Estimated by a model fitted to DFT

sphalerite (ZnS), Ge on Zn's site next to interstitial N; ML-predicted HSE06; charge-conserving binding energy for Ge_Zn(0) + N_i(-1) → Ge_Zn–N_i(-1) 0.57 eV
θ-Al2O3, single F interstitial and a single N atom replacing O side by side; surrogate HSE06; reaction energy gain for N_O(0) + F_i(0) → N_O–F_i(0) 1.9 eV
4H-SiC, complex of bismuth at a carbon site and substitutional indium on the carbon sublattice; estimated HSE06; energy lowering upon pairing, Bi_C(+1) + In_C(+1) → Bi_C–In_C(+2) 0.35 eV
crystalline InGaZnO4, with Ga and Zn ordered in rows, nearest-neighbour configuration of Ag at a site normally held by In and an interstitial Ga atom; ML-HSE06; binding energy (positive if they attract) (between neutral defects) 6.6 eV
wurtzite AlN, complex of the Ti_Al substitutional defect and substitutional Sr on the Al site at nearest-neighbour separation; surrogate HSE06; stabilization energy of the pair in Sr_Al(0) + Ti_Al(+1) → Sr_Al–Ti_Al(+1) 0.42 eV
polar orthorhombic HfO2, La substituting for Hf and an extra Cr atom between lattice sites side by side; surrogate HSE06 (remark: shallow levels aren't counted); position of the +3/+2 level above the VBM 1.41 eV
β-Ga2O3, first-neighbour pair formed by Li occupying one Ga site and one Cl atom in place of a host O atom; surrogate HSE06; binding energy evaluated at the host's own trapped hole's level 0.79 eV
h-BN, oxygen on the nitrogen site next to interstitial nickel; ML-HSE06; pair binding energy for a Fermi level at mid-gap 0.18 eV